The numbers that follow are not calculations or measurements: all are machine-learned estimates of what the specified method would give. Some random noise has been added.

Within ML-estimated HSE06, the interstitial binding energy (relative to the existing neutral cluster and a distant neutral interstitial, positive if bound) for diamond-cubic germanium (#227) containing a single Cr interstitial attached to a cluster of four Be substituted next to a vacancy comes to 1.6 eV.
For Ni(001) bonded to Ta-terminated TaN(0001) (ε-TaN type) with Cr at 12.9 atoms per nm² in between (remark: this method has passed no lab check, and failed one on pairs that react), the work of separation after relaxation expected from ML-estimated r2SCAN+rVV10 is about 5.05 J m⁻².
The ML-estimated HSE06 value of the binding energy of the complex (isolated defects minus complex) for neutral defects for Br on O's site next to Hf on Ti's site in rutile TiO2 (P42/mnm) is 0.5 eV.
The full dissociation energy (cost of separating the cluster into a vacancy and individual dopants, all neutral) that ML-estimated HSE06 assigns to a vacancy decorated with two B and two In on adjacent substitutional sites in diamond-cubic germanium (Fd-3m) is about 2.5 eV.
If you need the attachment energy (one extra neutral interstitial joining a neutral cluster, positive if bound) for the C interstitial held at a vacancy whose nearest neighbours include one C in diamond cubic Si (Fd-3m), ML-estimated HSE06 gives about 4.77 eV.
When a complex of a P dopant on an O site and an Al dopant on a Sc site (PO–AlSc) in C-type Sc₂O₃ is treated with ML-estimated HSE06, the pair binding energy for neutral defects (positive if bound) is 0.6 eV.
Next is a complex of C at the O position and a N interstitial defect in monoclinic ZrO2 (P21/c), where ML-estimated HSE06 puts the binding energy (positive if they attract) (between neutral defects) at 4.9 eV.
Question: For a complex of O on the N site and interstitial vanadium in wurtzite gallium nitride, what is the Eb for neutral pair from neutral constituents (positive = bound) in ML-estimated HSE06? Answer: 0.8 eV.
Question: For the Co–Si complex (Co(i)–Si(O)) in tetragonal STO (I4/mcm, no. 140), what is the binding energy (positive if they attract) (between neutral defects) in ML-estimated HSE06? Answer: 2.5 eV.
Going by ML-estimated HSE06, the binding energy of the complex for neutral pair from neutral constituents (positive means attraction) for H on O's site next to Ni on La's site in rhombohedral LaAlO3 (R-3c) should be 0.8 eV.
The entry for an interface holding 13.3 atoms of Cl per square nanometre between Cu(111) and Ga2O3(100) (β-gallia type) (remark: this method failed a lab check: a work of adhesion's change between two substrates) records the ML-estimated r2SCAN+rVV10 relaxed work of separation (impurity left on the energetically preferred surface) as 0.1 J m⁻².
The value we adopt for the ML-estimated r2SCAN+rVV10 relaxed work of adhesion of a film of Pd(001) on Si3N4(0001) (β-silicon nitride type) with S at a dose of 5.3e14 cm^-2 at the interface (remark: this method failed its lab check) is about 0.8 J m⁻².
Result for an interface between NbGe2 and Si(001) containing an extra Al atom between lattice sites (remark: an idealized interface), ML-estimated r²SCAN level, interface segregation energy: -2.0 eV.
The ML-estimated r²SCAN energy of segregation (dopant at the optimal interface site minus dopant in the semiconductor) for O at an interstitial site at the interface that Si(001) forms with Eu (bcc) (remark: an idealized interface) is about -2.1 eV.
We consider a defect pair of the copper interstitial and a carbon atom occupying an oxygen lattice site (Cu_i–C_O) in monoclinic HfO2, for which the ML-estimated HSE06 pairing energy (neutral pair from neutral constituents, positive if bound) is 4.34 eV.
For the work of separation (relaxed, with the impurity staying on whichever surface gives the lower energy) of an overlayer of Ni(111) on rhombohedral trifluoride-structured AlF3(11-20) with S at an areal density of 14.4 nm^-2 at the buried interface (remark: not checked against measurements), ML-estimated r²SCAN yields 0.1 J m⁻².
With exchange and correlation described by ML-estimated r2SCAN+rVV10, the work of separation (relaxed, with the impurity staying on whichever surface gives the lower energy) for the interface between Sc(0001) and spinel-structured MgAl2O4(001) containing H impurities at 1.3e15 cm⁻² (remark: this method failed a lab check: a work of adhesion's change between two substrates) is 1.14 J m⁻².
